These calculated values have been blurred a little, so none is exact

Calculations on Ru(i) diffusion in zinc-blende ZnSe [F-43m, #216] (neutral, unpaired electrons: 2) with approximate HSE06 yield a migration barrier for 3D percolation of 1.33 eV.